Estimated by a model fitted to DFT

Compound & Space group & System & Theory & Result \\
\hline
diamond cubic Si & Fd-3m & complex of a Co interstitial and a Co atom at an interstitial site & ML-estimated HSE06 & binding energy (positive if they attract) (Co_i(0) + Co_i(0) → Co_i–Co_i(0)) 0.52 eV \\
cubic InP & F-43m & Lu_In-P_In complex & estimated HSE06 & binding energy of the complex formed via Lu_In(0) + P_In(0) → Lu_In–P_In(0) 0.23 eV \\
wurtzite GaN & P63mc & Be on Ga's site next to Nb on Ga's site & ML-predicted HSE06 & charge-conserving binding energy for Be_Ga(-1) + Nb_Ga(+1) → Be_Ga–Nb_Ga(0) 0.66 eV \\
o-HfO2 & Pca21 & Br on O's site next to Ta on Hf's site & ML-HSE06 & reaction energy gain for Br_O(+1) + Ta_Hf(+1) → Br_O–Ta_Hf(+2) -0.01 eV \\
MgO & Fm-3m & extra Cl atom between lattice sites directly beside substitutional Nb on the Mg site & ML-estimated HSE06 & binding energy associated with Nb_Mg(+1) + Cl_i(-1) → Nb_Mg–Cl_i(0) 1.12 eV \\
α-quartz SiO2 & P3221 & Li interstitial directly beside an interstitial C atom & surrogate HSE06 & energy released by the reaction C_i(+1) + Li_i(+1) → C_i–Li_i(+2) -0.87 eV \\
zinc-blende GaP & F-43m & Fe interstitial beside Al replacing a Ga atom & ML-predicted HSE06 & binding energy for E_F pinned at the valence band's top 0.07 eV \\
CaF2 & Fm-3m & Ca vacancy beside a S atom occupying a F site & estimated HSE06 & defect-pair binding energy for S_F(+3) + v_Ca(+1) → S_F–v_Ca(+4) 5 eV \\
rhombohedral LaAlO3 & - & complex of Sc replacing a La atom and a missing O atom & ML-predicted HSE06 & binding energy (positive if they attract) (Fermi level at the valence band's top) 0.17 eV \\
α-Al2O3 & - & F_O-Li_i complex & surrogate HSE06 & fixed-charge binding energy (q = -2) 1.27 eV \\
C & Fd-3m & Be_C-Mn_i complex & surrogate HSE06 & complex binding energy, Be_C(-1) + Mn_i(+1) → Be_C–Mn_i(0) 4.7 eV \\
cubic CeO2 & - & Sc substituting for Ce paired with a V_Ce vacancy & ML-predicted HSE06 & binding energy of the neutral pair 0.99 eV \\
litharge-type SnO & - & Na occupying one Sn site with the C_i defect as its nearest neighbour & ML-HSE06 & binding energy with the Fermi level at the conduction band's bottom 0.79 eV \\
zinc-blende AlAs & - & vacant As site next to Mg occupying one Al site & ML-estimated HSE06 & complex binding energy, Mg_Al(-1) + v_As(0) → Mg_Al–v_As(-1) 0.88 eV \\
2H-MoS2 & P63/mmc & Ca on the Mo sublattice with the V_S defect as its nearest neighbour & surrogate HSE06 & energy lowering upon pairing, Ca_Mo(-2) + v_S(0) → Ca_Mo–v_S(-2) 0.68 eV \\
cubic Y2O3 & Ia-3 & As on Y's site next to F on O's site & estimated HSE06 & neutral complex dissociation energy 1.54 eV \\
β-Ga2O3 & - & empty O lattice site immediately neighbouring an extra Cu atom between lattice sites & ML-HSE06 & binding energy (positive if they attract) (v_O(0) + Cu_i(+1) → v_O–Cu_i(+1)) 0.96 eV \\
monoclinic ZrO2 & - & barium substituting for zirconium next to a Be_Zr substitution & estimated HSE06 & defect-pair binding energy for Ba_Zr(-2) + Be_Zr(-2) → Ba_Zr–Be_Zr(-4) 0.28 eV \\
zircon-type HfSiO4 & - & nearest-neighbor pair of Ta in place of one Hf atom and a La_Hf substitution & estimated HSE06 & fixed-charge binding energy (q = -1) 0.11 eV \\
tetragonal rutile SnO2 & - & Sn monovacancy immediately neighbouring Cd occupying one Sn site & surrogate HSE06 & stabilization energy of the pair in Cd_Sn(0) + v_Sn(0) → Cd_Sn–v_Sn(0) 2.05 eV \\
ZrSiO4 & I41/amd & complex of substitutional fluorine on the oxygen sublattice and a rhenium atom occupying a zirconium site & surrogate HSE06 & complex binding energy, F_O(-1) + Re_Zr(0) → F_O–Re_Zr(-1) 0.86 eV \\
zinc-blende GaAs & - & Si on the Ga sublattice immediately neighbouring F substituting for As & estimated HSE06 & binding energy (Fermi level at the conduction band's bottom) 1.28 eV \\
3C-SiC & - & Al on C's site next to Cr on C's site & ML-HSE06 & binding energy of the +3 complex 0.14 eV \\
β-silicon nitride & - & pair made of a H interstitial defect and a vanadium interstitial defect & ML-estimated HSE & pair binding energy ((H$_{\mathrm{i}}$-vanadium$_{\mathrm{i}}$)$^{+3}$ formed from H$_{\mathrm{i}}^{+1}$ + vanadium$_{\mathrm{i}}^{+2}$, energy cost of separating the pair) -1.27 eV \\
quartz-type GeO2 & - & single La atom replacing Ge in the first coordination shell of a single K interstitial & ML-HSE06 & binding energy for all-neutral constituents 4.76 eV \\
CuAu-I ordered InGaAs2 & - & Mg atom occupying a Ga site paired with a Ga vacancy, an ordered alloy & ML-HSE06 & neutral complex dissociation energy 0.32 eV \\
bulk 2H-WS2 & - & complex of a hafnium atom occupying a tungsten site and an oxygen atom occupying a sulfur site & ML-predicted HSE06 & binding energy with pair and constituents neutral 0.6 eV \\
cuprite Cu2O & - & substitutional C on the O site with an extra Be atom between lattice sites as its nearest neighbour & surrogate HSE06 & complex binding energy for total charge +1 1.74 eV \\
anatase (TiO2) & - & single Ge atom replacing Ti immediately neighbouring Y occupying one Ti site & ML-predicted HSE06 & binding energy (positive if they attract) (Fermi level at mid-gap) 0.04 eV \\
h-BN & P63/mmc & first-neighbour pair formed by interstitial K and substitutional Sr on the B site & surrogate HSE06 & defect-pair binding energy for Sr_B(+1) + K_i(+1) → Sr_B–K_i(+2) 0.48 eV \\
HfZrO4 & Pc & substitutional Be on the Zr site directly beside substitutional Ta on the Zr site, an ordered alloy & ML-predicted HSE06 & charge-conserving binding energy for Be_Zr(0) + Ta_Zr(+1) → Be_Zr–Ta_Zr(+1) 0.36 eV \\
SiGe, ordered as zinc blende (the real alloy is random) & - & Si vacancy paired with a Fe_i interstitial & ML-HSE06 & binding energy (Fermi level at mid-gap) 1.32 eV \\